Machine-learning estimates for possibly hypothetical materials.

Q: What does ML-HSE06 give for Cs$_{2}$AlRe$_{6}$SiAs$_{15}$ (Cm)?
A: The predicted bandgap energy is 1.09 eV.

Q: What does ML-r²SCAN give for Mg$_{3}$MoCu$_{2}$In$_{3}$ (P$\bar{6}$2m)?
A: The G is 37.2 GPa.